# Predictions of a model fitted to DFT for real and hypothetical materials (not simulated directly)

an ML model of a learned potential gives amorphous Si₀.₇₂Al₀.₁₉Ti₀.₀₉O₁.₄₈N₀.₂₈ a density ρ of 2.51 g/cm³.
ML-r2SCAN predicts that amorphous SiO₂/HfO₂ with a mixed-oxide dipole layer (75% Dy, 25% U) (remark: a learned potential made the glass; this method failed a lab check; the HfO2 is largely crystalline) has a Vth change of -0.263 V.
ML-r2SCAN predicts that Ba2Ag2Se3 (R-3m) has a high-frequency dielectric constant ε_∞ of 6.30.
ML-r2SCAN predicts that amorphous Hf₄₉Te₂₁Se₃₀ (at.%) (remark: a learned potential made the glass) has a DC dielectric constant of 18.9.
ML-r2SCAN gives BeV3S4 (P-1) a high-frequency dielectric constant ε_∞ (r2SCAN) of 11.6.
ML-r2SCAN on a learned potential's paths predicts that Ge migration by the interstitial mechanism in Y7Ta4GeAu4C3 (C2) (path: the easiest) has a diffusion barrier of 1.02 eV.
ML-HSE06 predicts that Cu₆SnO₈ (#225) has a formation energy per atom of -0.88 eV atom⁻¹.
ML-r2SCAN with HSE06 band edges predicts that the In_Ge defect in Ag₂ZnGeH₂S₂ (#31) (in the growth that favours it most) (remark: further charges may be stable) has a formation energy with the Fermi level at midgap of 0.87 eV.